Formula	Theory	Remark	Result
ZnPdF₆(01-12) [R-3] grown on BaPdS₂(110) [Cmcm]	ML-r2SCAN+rVV10 with HSE06 band edges	-	valence-band edge of ZnPdF₆ above that of BaPdS₂ -2.75 eV
Cu₃NbS₄(110) [P-43m] grown on Si(100) [Fd-3m], coincidence cell 3	ML-r2SCAN+rVV10 with HSE06 band edges	-	valence-band edge of Cu₃NbS₄ above that of Si -1.06 eV
Bi₂S₃(100) [Pnma] grown on GdNbO₄(010) [C2/c]	ML-r2SCAN+rVV10 with HSE06 band edges	4f levels left out	valence-band edge of Bi₂S₃ above that of GdNbO₄ 2.07 eV
Bi₂O₂S(021) [Pnnm] grown on GaAs(111)B [F-43m]	ML-r2SCAN+rVV10 with HSE06 band edges	-	valence-band edge of Bi₂O₂S above that of GaAs -1.51 eV